(110)-oriented BaSrZrO₄ surface (No. 107) by ML-r²SCAN → surface energy per unit area 1.00 J/m^2
LaTiAl (No. 14) by ML-r²SCAN → intraband plasma frequency 1.54 eV
Li₇Sn₃Bi₁₆Sb₁₃Pb₇ (No. 164) by ML-r2SCAN+rVV10 → bulk modulus B 39.9 GPa
Cu₇Pt (No. 229) by ML-PBEsol → bulk resistivity at room temperature 2.90 μΩ cm
non-crystalline silicon zinc calcium oxide (Si₀.₅₁Zn₀.₃₇Ca₀.₁₂O₁.₅₁) by ML-r2SCAN with HSE06's shift (remark: a learned potential made the glass; this method failed a lab check) → estimated Tauc band gap 4.56 eV
(101)-oriented Li₂GeN₂ surface (No. 139) by ML-r²SCAN → ionization potential (IP) 4.15 eV
amorphous As75P13Nb12 oxide by ML-r²SCAN (remark: a learned potential made the glass) → ε_s 10.2
TiCaMo₆ (No. 123) by ML-r²SCAN → bulk modulus B 145 GPa
non-crystalline HfZrSiON (21 at.% Hf, 8.5 at.% Zr, 4.4 at.% Si, 62.8 at.% O and 3.3 at.% N) by ML-r2SCAN+rVV10 (remark: a learned potential made the glass) → volumetric mass density 7.64 g cm⁻³
Ba₂CaB₂S₆ (No. 12) by ML-r²SCAN → electron effective mass m* 0.75 mₑ
Hf8Si3GeO8 (R3) by ML-PBEsol → estimated electronic band gap 0.00 eV
CuPd(110) on CaF2(110) (fluorite structure) by ML-r2SCAN+rVV10 (remark: this method failed a lab check) → ideal work of separation 0.60 J/m^2